Machine-learned estimates follow: all values approximate what the named method would give, and none is a calculation or measurement. Some random noise has been added.

We consider a single Sr atom replacing Si directly beside the F_i defect in silicon, for which the ML-predicted HSE06 binding energy (neutral pair relative to its separate neutral parts, positive if bound) is about 2.24 eV.
ML-predicted HSE06 neutral-pair binding energy (positive when the pair is more stable than its separate neutral parts) for substitutional Mo on the Al site and Cu at an interstitial site on neighbouring sites in zinc-blende AlAs: 1.0 eV.
If you need the interface segregation energy (lowest-energy interface site minus semiconductor bulk site) for the C_Ge substitutional defect at the buried interface of Sc5Si3-covered Ge(001) (remark: an idealized interface), ML-predicted r2SCAN gives about -1.60 eV.
What does ML-predicted HSE06 give for the total binding energy (fully separated minus clustered, neutral charge states throughout) of a monovacancy with two Sn and one Al substituted in its first shell in silicon? 3.1 eV.
Turning to the Hf-on-Si substitution immediately neighbouring one vanadium atom in place of a host Si atom in SiGe, ordered as zinc blende (the real alloy is random), the ML-predicted HSE06 binding energy (cost of moving the two defects far apart, all species neutral) amounts to 0.61 eV.
The interfacial work of separation (both surfaces relaxed, impurity retained by the one that binds it more strongly) obtained with ML-predicted r2SCAN+rVV10 for the Au(001)/FeSi-type CoSi(110) boundary decorated with 1.2e15 atoms/cm² of N (remark: this method has passed no lab check, and failed one on pairs that react) is 0.91 J/m².
